A fitted model's guesses for known or invented materials (not first-principles results).

[ML-r²SCAN] Fr3ReH8 (space group I-42m): CBM effective mass = 0.98 m₀